README: all listed values are machine-learned estimates of what the stated method would give and should not be cited as calculations or measurements. Some random noise has been added.

For the E_bind (positive if bound) for neutral pair from neutral constituents for a complex of the Ag interstitial and the Ti interstitial (Ag_i–Ti_i) in cassiterite (stannic oxide), the surrogate HSE06 hybrid DFT value is 0.8 eV.
Within surrogate HSE06 hybrid DFT, the defect-defect binding energy for a single B atom replacing Te directly beside a single Al adatom in MoTe2 monolayer (remark: all defects neutral) comes to 1.6 eV.
With exchange and correlation described by surrogate HSE06 hybrid DFT, the binding energy of the complex (isolated defects minus complex) for neutral pair from neutral constituents for the Sb-Al pair (Sb(Ti)–Al(i)) in rutile (TiO2) is -0.1 eV.
For the vacancy-Ag pair (V_O–Ag_Zr) in monoclinic zirconia, the binding energy (positive if they attract) (between neutral defects) at the surrogate HSE06 hybrid DFT level of theory is 6.2 eV.
